Neural-network predictions for real and hypothetical materials

We ran ML-r²SCAN on a neutral W vacancy in Ti3W in Fm-3m (W-rich) and found that its formation energy is 1.8 eV. When Nb₂Tl₄Se₃Cl₂₁F₃ in Cc is calculated with ML-r2SCAN+rVV10, the mean electron effective mass is 7 electron masses.